Estimates for ideal, clean interfaces

crystal; theory; remark; work of separation [J/m²]
NbIr3(110) (Pm-3m) on a Cu3NbS4(110) (P-43m) substrate; ML-predicted r2SCAN+rVV10; this method failed a lab check: work of separation; 2.48
Pb(111) coating on V-terminated V3Si(001) (A15 type); ML-predicted r2SCAN+rVV10; this method has passed no lab check, and failed one on pairs that react; 2.14